Machine-learning estimates, not calculations

formula & case & functional & remark & energy of the +1/0 transition above the valence band top [eV] \\
\hline
β-Si3N4 & As on the N site paired with substitutional Ge on the Si sublattice & ML-HSE06 & shallow levels aren't counted & 1.13 \\